Machine-learning estimates, not calculations

| Compound | Theory | Remark | Work of separation [J/m²] |
|---|---|---|---|
| P6/mmm SrAg5(10-10) on I41/amd TaBO4(110) | ML-r2SCAN+rVV10 | this method failed a lab check: work of separation | 1.2 |
| K2SnCl6(110) [Fm-3m]/Sr3SiO(100) [Pnma] interface | ML-r2SCAN+rVV10 | - | 1.4 |
| P4/nmm PbClF(001) on Fm-3m HgF2(100) | ML-r2SCAN+rVV10 | - | 0.8 |
| P4/mmm BaNb4O6(001) on R-3m Ti8C5(01-12) | ML-r2SCAN+rVV10 | - | 3.5 |